# Output of a DFT surrogate for real and hypothetical materials (not calculations)

With ML-r2SCAN+rVV10, we obtain for monoclinic Ra$_{3}$Cu$_{2}$BSe$_{3}$S$_{2}$ (space group No. 11) a formation energy of -1.40 eV/atom.
Calculations on dilute-limit Sc incorporation in rhombohedral Bi (space group No. 166) with ML-r2SCAN+rVV10 yield a heat of solution from its element of -0.10 eV.
Calculations on Sc6MoO12 (space group R-3) with ML-DFT-r2SCAN (remark: without LO-TO splitting) yield a highest zone-center phonon frequency of 810 cm-1.
With ML-r2SCAN+rVV10, we obtain for the palladium silicide (10−11)/nickel monoaluminide (110) interface (remark: this method failed a lab check) a work of separation of 2.71 J/m².
With ML-r2SCAN+rVV10, we obtain for bilayer CuAlP2Se6 (remark: this method failed a lab check) a work of separation of 0.270 J/m².
Calculations on triclinic Mg$_{7}$FeSn$_{4}$O$_{16}$ (space group No. 2) (for T = 300 K) with ML-r2SCAN+U yield an isotopically pure lattice thermal conductivity of 10.0 W/(m K).
With ML-HSE06+SOC, we obtain for the In$_{0.375}$Ga$_{0.625}$As$_{0.3125}$Sb$_{0.6875}$/In$_{0.5}$Al$_{0.5}$As$_{0.5}$Sb$_{0.5}$ interface grown on GaSb(001) (remark: this method failed a lab check) an electron barrier from the first layer into the second of 0.39 eV.
With ML-r2SCAN+rVV10, we obtain for a (010)-oriented surface of monoclinic Ag$_{2}$CaSiTe$_{4}$ (space group No. 8) a surface energy of 0.41 J/m2.
With ML-RPBE, we obtain for a (101)-oriented surface of monoclinic Sr$_{2}$Y$_{6}$Zn$_{3}$Co$_{4}$Rh (space group No. 6) an adsorption energy of CO by RPBE of -1.97 eV.
With ML-r2SCAN+U and HSE06, we obtain for rhombohedral NiFeO$_{3}$ (space group No. 146) a static dielectric constant of 18.0.
With ML-r2SCAN+rVV10 with HSE06 band edges, we obtain for a cubic scandium dodecaboride (111)/rhombohedral indium monoselenide (0001) stack (remark: this method failed a lab check) an electron barrier of 0.46 eV.
With ML-DFT-r2SCAN, we obtain for Se in Ag at 550 K a free energy of segregation to grain boundaries of -0.33 eV.